All results below come from a machine-learned surrogate that estimates what the named method would give; none is a calculation or measurement. Some random noise has been added.

For SiGe, ordered as zinc blende (the real alloy is random) with interstitial Ni sitting right next to substitutional F on the Si site, the pair binding strength (energy by which the neutral pair lies below its separate neutral constituents) expected from surrogate HSE06 is about 1.89 eV.
In this work, the relaxed separation work for Au(001) on IrO2(101) (rutile structure) with a sheet density of 1.1e15 F atoms per cm² where the two meet (remark: this method has passed no lab check, and failed one on pairs that react) at the surrogate r2SCAN+rVV10 level is 2.12 J/m2.
Within the surrogate HSE06 approximation, the interstitial detachment energy (cost of moving the added interstitial far from the cluster, all species neutral) for the AlV complex in silicon after capturing one Ag atom in an interstitial position takes the value about 3.5 eV.
Surrogate r2SCAN | an interstitial Zn atom at the interface between Lu (hcp) and Si(001) (remark: an idealized interface) | segregation energy per atom (most stable interface position minus a position inside the semiconductor) | -2.2 eV
System: an extra Ag atom between lattice sites paired with an interstitial Co atom at nearest-neighbour distance in SiC (P63mc); functional: surrogate HSE06; neutral-pair binding energy: 1.6 eV.
For the first-neighbour pair formed by the Li interstitial and one Ni atom in place of a host Ga atom in zinc-blende GaAs, we find the surrogate HSE06 binding energy (neutral pair relative to its separate neutral parts, positive if bound) to be about 0.84 eV.
What does surrogate r2SCAN give for the segregation energy (dopant energy at the best interface site minus that inside the semiconductor) of the VGe2/Si(111) interface with an interstitial Pt atom (remark: an idealized interface)? -2.0 eV.
